Compound; Space group; Functional; Stiffness coefficient c33 [GPa]
MoZn5; P4/mmm; ML-DFT (r2SCAN); 171
Li3NbRh; Cmcm; ML-DFT (r2SCAN); 128
Cd3S4Se2Te6Zn; C2/m; ML-r2SCAN+rVV10; 47
Ir4Pd; I4/m; ML-DFT (r2SCAN); 529
Ag30F40Mg2Zn3; C2/m; ML-r2SCAN+U; 97
BaCa3Pd2; P4/mmm; ML-DFT (r2SCAN); 42
Fe2Ir5Mg2Mn; P4/mbm; ML-DFT (r2SCAN); 320
CaGeLaNi2; I4mm; ML-DFT (r2SCAN); 95
LaCoNi2Ga2; P-3m1; ML-DFT (r2SCAN); 165
In2PtSc3; P4/mmm; ML-DFT (r2SCAN); 113
Zr6Nb3As; I4/m; ML-DFT (r2SCAN); 164
Ba5CrCoRu2O13; P-3m1; ML-r2SCAN+U; 225
Cu2Ga3Ti3; P-62m; ML-DFT (r2SCAN); 182
Pd9Sr2Zr; P4/mmm; ML-DFT (r2SCAN); 159
BaPmMnHfO6; Pc; ML-r2SCAN+U; 256
La3AgSn3; C2/m; ML-DFT (r2SCAN); 108
AgNi2Sr; R-3m; ML-DFT (r2SCAN); 117
AgAlCa2; Cmcm; ML-DFT (r2SCAN); 57
AsMn8P2Pd3Se6Y4; C2/m; ML-r2SCAN+rVV10; 126
PtSnY6; P4/mmm; ML-DFT (r2SCAN); 87
Ag3AuB2Cl24N6; P21/c; ML-r2SCAN+rVV10; 17
CS3Sc4; Cmmm; ML-DFT (r2SCAN); 219
In2SSe; R-3m; ML-DFT (r2SCAN); 77
Ca3CuZn8; R-3m; ML-DFT (r2SCAN); 111
TlV5S8; Cm; ML-DFT (r2SCAN); 119
Cu3MnPt4; I4/mmm; ML-DFT (r2SCAN); 245
BaO3Sb; P21/c; ML-DFT (r2SCAN); 204
As2BaSrV; I-4m2; ML-DFT (r2SCAN); 63
In3Ir2Pt2Sn; Cm; ML-DFT (r2SCAN); 224
Al2Ba2Sb2SeTe7; P-1; ML-r2SCAN+rVV10; 38
Al4Co13Pt6Ru; P31c; ML-DFT (r2SCAN); 347
As4H28C20SN4; P-1; ML-r2SCAN+rVV10; 20